{"formula": "Bi₆HfO₈(PO₄)₂", "sg": "C2", "case": "chromium substitutional on hafnium (Cr_Hf)", "xc": "ML-r²SCAN with HSE06 band edges", "remark": "further charges may be stable", "transition level above valence band (0/-1) [eV]": 2.01}
{"formula": "amorphous Ti68Ca32", "xc": "ML-r²SCAN", "remark": "a learned potential made the glass", "formation energy [eV/atom]": 0.27}